Surrogate-model predictions for real and hypothetical materials (not first-principles results)

Y2Ir4CuSb3 (yttrium iridium copper antimonide) (space group P-3m1) by ML-DFT-r2SCAN → ε″ (interband, 1 eV) 27.1
Ba7Np4O15Br2 (space group R-3m) by ML-DFT-r2SCAN → stiffness coefficient c12 53 GPa